# Estimates from a network trained on simulations for materials that may not exist (not simulated directly)

formula  space group  method  shear modulus [GPa]
FePt10O11  P-1, no. 2  ML-r2SCAN+U  55
YMgZn  P-62m  ML-r²SCAN  29.8
Ba2SrAu2Al2O5  P1  ML-r²SCAN  28.4
Sn8Pd2Sb  P1, no. 1  ML-r²SCAN  19.5
CuReTe4  I-4  ML-r²SCAN  11.7
MnNb3B7  Cmcm, no. 63  ML-r²SCAN  218
TiMg2Rb4GeO8  C2, no. 5  ML-r2SCAN+rVV10  24.3
Ta3Ga  Cm  ML-r²SCAN  71
CsFeTe2S6  P-3m1, no. 164  ML-r2SCAN+U  10.5
In3ScRh2La3  P-62m, no. 189  ML-r²SCAN  26.3
NbS4  C2/c  ML-r2SCAN+rVV10  11.6
InSbS4  C2/m, no. 12  ML-r2SCAN+rVV10  21.6